At the ML-r2SCAN+rVV10 level, (TiO2)0.758(Ta2O5)0.242 glass (remark: a learned potential made the glass) shows an average cation coordination of 5.6.

At the ML-r2SCAN+rVV10 level, amorphous Al49Ge32Sr19 oxide (remark: a learned potential made the glass) shows an average cation coordination of 4.9.

According to ML-r2SCAN+rVV10, (Al2O3)0.227(MgO)0.417(SiO2)0.356 glass (remark: a learned potential made the glass) has an average cation coordination of 4.4.

At the ML-r2SCAN+rVV10 level, La0.37Al0.36Si0.15Hf0.12O0.85N0.52 glass (remark: a learned potential made the glass) shows an average cation coordination of 5.2.

According to ML-r2SCAN+rVV10, amorphous Ta68Hf21Y11 oxide (remark: a learned potential made the glass) has an average cation coordination of 6.0.

According to ML-r2SCAN+rVV10, amorphous As73Ga27 oxide (remark: a learned potential made the glass) has an average cation coordination of 4.3.

According to ML-r2SCAN+rVV10, amorphous Ta36Nb34Zr24Y6 oxide (remark: a learned potential made the glass) has an average cation coordination of 5.9.

According to ML-r2SCAN+rVV10, Si0.93Nb0.07O1.64N0.27 glass (remark: a learned potential made the glass) has an average cation coordination of 4.1.

At the ML-r2SCAN+rVV10 level, amorphous Ti53Zr27Pt20 oxide (remark: a learned potential made the glass) shows an average cation coordination of 5.8.

According to ML-r2SCAN+rVV10, (ZnO)0.87(ZrO2)0.13 glass (remark: a learned potential made the glass) has an average cation coordination of 4.4.

According to ML-r2SCAN+rVV10, (In2O3)0.574(Y2O3)0.278(WO3)0.148 glass (remark: a learned potential made the glass) has an average cation coordination of 5.8.

According to ML-r2SCAN+rVV10, Ta0.87Sc0.13O1.81N0.37 glass (remark: a learned potential made the glass) has an average cation coordination of 5.6.

According to ML-r2SCAN+rVV10, (Al2O3)0.574(La2O3)0.165(SiO2)0.261 glass (remark: a learned potential made the glass) has an average cation coordination of 4.9.

At the ML-r2SCAN+rVV10 level, (SiO2)0.659(La2O3)0.117(TiO2)0.145(ZrO2)0.078 glass (remark: a learned potential made the glass) shows an average cation coordination of 4.9.

According to ML-r2SCAN+rVV10, P0.42Y0.29Si0.15B0.14O1.17N0.55 glass (remark: a learned potential made the glass) has an average cation coordination of 4.6.

According to ML-r2SCAN+rVV10, amorphous Te70Ta30 oxide (remark: a learned potential made the glass) has an average cation coordination of 4.5.

According to ML-r2SCAN+rVV10, amorphous Hf40Ti22Ni20Si18 oxide (remark: a learned potential made the glass) has an average cation coordination of 5.4.

According to ML-r2SCAN+rVV10, (MgO)0.63(P2O5)0.199(B2O3)0.171 glass (remark: a learned potential made the glass) has an average cation coordination of 4.3.

At the ML-r2SCAN+rVV10 level, amorphous In56Ga33Ge11 oxide (remark: a learned potential made the glass) shows an average cation coordination of 5.2.

According to ML-r2SCAN+rVV10, amorphous Ti68Pb18Zr14 oxide (remark: a learned potential made the glass) has an average cation coordination of 5.9.

According to ML-r2SCAN+rVV10, (B2O3)0.37(BaO)0.411(SiO2)0.219 glass (remark: a learned potential made the glass) has an average cation coordination of 4.8.

According to ML-r2SCAN+rVV10, (TiO2)0.789(Al2O3)0.111(ZrO2)0.1 glass (remark: a learned potential made the glass) has an average cation coordination of 5.6.

According to ML-r2SCAN+rVV10, (SnO2)0.754(ZnO)0.199(Ga2O3)0.047 glass (remark: a learned potential made the glass) has an average cation coordination of 5.5.

According to ML-r2SCAN+rVV10, amorphous Ag70Ge30 oxide (remark: a learned potential made the glass) has an average cation coordination of 4.9.